Estimated by a model fitted to DFT

surrogate HSE06 predicts that a nearest-neighbor pair of a Li_i interstitial and an O_N substitution in orthorhombic Si2N2O (remark: shallow levels aren't counted) has a +2/0 thermodynamic level (from VBM) of 2.93 eV. ML-estimated HSE06 predicts that the V_Te-Cu_i pair in zinc-blende CdTe has a binding energy (positive if they attract) (Fermi level at the conduction band's bottom) of 0.61 eV. ML-predicted r2SCAN predicts that the Te_Ni–V_Ni complex in fluorite-type NiSi2 has a migration barrier of 3.3 eV. estimated HSE06 gives Ag substituting for B paired with Be on the B site in bulk hexagonal BN (remark: shallow levels aren't counted) a transition level below conduction band (0/-1) of 4.03 eV. estimated HSE06 gives Si on C's site next to Sn on C's site in diamond a binding energy of the complex formed via Si_C(0) + Sn_C(0) → Si_C–Sn_C(0) of -3.18 eV. surrogate r2SCAN predicts that interstitial Si, q = 0 in LaAlO3 (rhombohedral) has a hopping barrier for long-range diffusion of 1.43 eV. estimated HSE06 gives the nearest-neighbour configuration of a single Hf vacancy and Ba occupying one Hf site in baddeleyite-type HfO2 a binding energy for E_F pinned at the host's own trapped hole's level of 1.41 eV. ML-r2SCAN predicts that Hf interstitial [+4] in LiTaO3 (space group R3c) (rhombohedral) has a migration barrier of 3.6 eV. ML-estimated HSE06 predicts that the Cl interstitial paired with Si substituting for Sn at nearest-neighbour distance in litharge-type SnO has a binding energy (positive if they attract) (between neutral defects) of 0.62 eV. estimated HSE06 predicts that a complex of nitrogen in place of one gallium atom and an oxygen atom occupying a nitrogen site in wurtzite GaN (remark: shallow levels aren't counted) has a +2/+1 thermodynamic level (from VBM) of 0.85 eV. ML-estimated HSE06 predicts that substitutional As on the Si sublattice paired with a Mn_i interstitial in zinc-blende SiC (remark: shallow levels aren't counted) has a ε(+1/0) referenced to the valence band edge of 2.1 eV. ML-HSE06 predicts that a S atom occupying an O site next to a Cu interstitial in β-Ga2O3 (remark: shallow levels aren't counted) has a ε(+6/+4) above the valence band maximum of 0.72 eV. ML-HSE06 predicts that Sn replacing a W atom paired with substitutional W on the S sublattice in tungstenite (WS2) (space group P63/mmc) (remark: shallow levels aren't counted) has a ε(-1/-2) − E_V of 0.58 eV. estimated HSE06 gives an empty O lattice site paired with an extra Fe atom between lattice sites at nearest-neighbour distance in rock-salt MgO (remark: shallow levels aren't counted) a ε(+4/+3) referenced to the valence band edge of 1.45 eV. estimated HSE06 predicts that an extra, interstitial H atom paired with a Li interstitial in wurtzite AlN (remark: shallow levels aren't counted) has a transition level above valence band (+2/0) of 2.59 eV. ML-predicted HSE06 gives a nearest-neighbor pair of an extra, interstitial F atom and a Be_i interstitial in c-In2O3 a binding energy of the +1 complex of 1.24 eV. ML-estimated HSE06 gives the Li interstitial next to one O atom in place of a host Ge atom in germanium (remark: shallow levels aren't counted) a ε(0/-1) referenced to the valence band edge of 0.45 eV. estimated HSE06 gives a nearest-neighbor pair of a Be atom occupying a Zn site and an Ag_Zn substitution in wurtzite ZnO (space group P63mc) a binding energy (positive if they attract) (Ag_Zn(+1) + Be_Zn(0) → Ag_Zn–Be_Zn(+1)) of 0.32 eV. surrogate HSE06 gives a nearest-neighbor pair of Ti at a Si site and Ba at a Si site in β-Si3N4 (space group P63/m) a binding energy of the pair in charge state -2 of 0.49 eV. ML-HSE06 gives the nearest-neighbour pair of Si on the O sublattice and the O monovacancy in wurtzite BeO (remark: shallow levels aren't counted) a thermodynamic -2/-4 level above the valence band of 8.95 eV. surrogate HSE06 predicts that indium replacing a tin atom paired with lutetium in place of one tin atom in tetragonal rutile SnO2 has a binding energy (positive if they attract) (In_Sn(-1) + Lu_Sn(-1) → In_Sn–Lu_Sn(-2)) of -0.39 eV. ML-r2SCAN predicts that the +1 state of mobile interstitial Pt in ZnSe (space group F-43m) (zinc-blende) has an energy barrier for diffusion (excluding formation) of 0.46 eV. surrogate HSE06 gives the La_Hf-Mn_i pair in zircon-type HfSiO4 a binding energy in the neutral charge state of 4.53 eV. estimated HSE06 gives the C interstitial with the Au_Ge substitutional defect as its nearest neighbour in zinc-blende SiGe (space group F-43m) (an ordered alloy) a pair binding energy (Au_Ge(0) + C_i(0) → Au_Ge–C_i(0)) of 1.23 eV.